{"compound": "amorphous Ge–As–Te–Se (14 at.% Ge, 26 at.% As, 7 at.% Te and 53 at.% Se)", "method": "ML-r2SCAN+D3", "remark": "a learned potential made the glass", "predicted band gap excluding tail states [eV]": 1.63}
{"compound": "amorphous As–Sb–Te (22 at.% As, 18 at.% Sb and 60 at.% Te)", "method": "ML-HSE06", "remark": "a learned potential made the glass", "predicted band gap excluding tail states [eV]": 1.23}
{"compound": "amorphous Bi–Si–S (18 at.% Bi, 22 at.% Si and 60 at.% S)", "method": "ML-r2SCAN+D3", "remark": "a learned potential made the glass", "predicted band gap excluding tail states [eV]": 2.25}
{"compound": "amorphous YSiLaOx (Y:Si:La = 50:34:16)", "method": "ML-r²SCAN", "remark": "a learned potential made the glass", "predicted bandgap with tail states [eV]": 4.44}